Task: estimate the ML-DFT (r2SCAN) result for Ir-doped Pd at 800 K.
Answer: grain boundary segregation free energy -0.13 eV

Task: estimate the ML-DFT (r2SCAN) result for Mn-doped Cu at 800 K.
Answer: grain boundary segregation free energy -0.23 eV

Q: What does ML-DFT (r2SCAN) give for Os-doped Ni at 500 K?
A: The grain boundary segregation free energy is -0.16 eV.

Q: What does ML-DFT (r2SCAN) give for Hg-doped Pt at 700 K?
A: The grain boundary segregation free energy is -0.33 eV.

Task: estimate the ML-DFT (r2SCAN) result for P-doped Ir at 550 K.
Answer: grain boundary segregation free energy -1.79 eV

Q: What does ML-DFT (r2SCAN) give for F-doped Ni at 850 K?
A: The grain boundary segregation free energy is -1.41 eV.

Q: What does ML-DFT (r2SCAN) give for O-doped Ag at 800 K?
A: The grain boundary segregation free energy is -0.33 eV.

Q: What does ML-DFT (r2SCAN) give for Pd-doped Rh at 600 K?
A: The grain boundary segregation free energy is -0.24 eV.